Estimated by a model fitted to DFT

At the ML-HSE06 level, Ti on the C sublattice adjacent to S occupying one C site in diamond (remark: shallow levels aren't counted) shows a position of the +1/0 level above the VBM of 3.47 eV.